Values estimated by a neural network for real and hypothetical materials.

[ML-r²SCAN+rVV10] Fm-3m Co₂MnGe(100)/P4/mmm MnAl(201) junction, fit 2 (remark: this method failed a lab check): ideal work of separation (W_sep) = 4.84 J/m2
[ML-r²SCAN+rVV10] Fm-3m TaC(100)/Fm-3m BaTe(100) junction (remark: this method failed a lab check): ideal work of separation (W_sep) = 0.67 J/m2